Please note that all values here are machine-learned estimates of the indicated method's results, not actual calculations or measurements. Some random noise has been added.

For one P atom in place of a host Ge atom next to the N_i defect in SiGe (F-43m), estimated HSE06 gives the pair binding energy (energy of the isolated neutral defects minus that of the neutral pair) as 1.7 eV.
The short answer is that the estimated HSE06 sequential binding energy (energy with which the preformed neutral cluster holds one further neutral interstitial) for the defect in germanium made by adding interstitial N to the vacancy-centred Ga4V cluster is about 5.41 eV.
The relaxed separation energy per unit area obtained with estimated r2SCAN for Sn(100) on corundum-type Al2O3(0001) with C at a dose of 7.7e14 cm^-2 trapped beneath the film (remark: not checked against measurements) is 0.80 J/m².
The estimated HSE06 data give the binding energy (neutral pair relative to its separate neutral parts, positive if bound) for GeO2 (P3121) containing Ni occupying one Ge site and one Ti atom in place of a host Ge atom as nearest neighbours as 0.8 eV.
For the incremental binding energy (separate cluster and interstitial minus the combined complex, all neutral) for Cu at an interstitial site bound to a vacancy whose nearest neighbours include three Sn in silicon, the estimated HSE06 value is 2.1 eV.
For the energy of segregation (dopant at the optimal interface site minus dopant in the semiconductor) for the Mg-on-Ge substitution at the interface of Ge(001) with an overlayer of SrSi (remark: an idealized interface), the estimated r2SCAN value is -2.1 eV.
In estimated r2SCAN, the relaxed film-substrate work of separation associated with a film of Pd(111) on rock salt-type BaO(001) with an amount of C equivalent to 0.66 ML at the interface (remark: not checked against measurements) is 1.5 J/m2.
For the 1NN complex of the F_i defect with the N_i defect in Ge, the pair stabilization energy (energy saved by combining two neutral defects into a neutral complex) expected from estimated HSE06 is about 2.16 eV.
Entry for the nearest-neighbour configuration of one Zr atom in an interstitial position and C at a site normally held by Si in silicon: estimated HSE06 pair binding strength (energy by which the neutral pair lies below its separate neutral constituents) = 0.5 eV.
Estimated r2SCAN+rVV10 predicts the work of separation after relaxation for Ni(001) on PtCoO2(01-12) (delafossite structure) with Cl impurities at 9.4e14 cm⁻² where the two meet (remark: this method has passed no lab check, and failed one on pairs that react) to be 0.7 J/m2.
Estimated r2SCAN+rVV10 predicts the relaxed work of separation for the Ni(001)/X2 oxyorthosilicate-type Y2SiO5(-111) junction incorporating 2.6 atoms of Zr per square nanometre (remark: this method failed a lab check: a work of adhesion's change between two substrates) to be about 2.0 J/m2.
Estimated r2SCAN+rVV10 predicts the relaxed work of separation (impurity left on the energetically preferred surface) for the Ir(111)/La2O3(0001) (A-type sesquioxide structure) junction incorporating Cl at a coverage of 1/3 ML (remark: this method failed a lab check: a work of adhesion's change between two substrates) to be about 1.05 J/m2.
The estimated HSE06 prediction for the pair dissociation energy (energy needed to split the neutral pair into isolated neutral defects) of one Sb atom in place of a host Te atom and As on the Te sublattice on neighbouring sites in zinc-blende CdTe is 0.07 eV.
For a system consisting of Br occupying one O site and As at a site normally held by O in adjacent positions in the bixbyite Sc2O3 lattice, the estimated HSE06 neutral-pair binding energy (positive when the pair is more stable than its separate neutral parts) is about 2.7 eV.
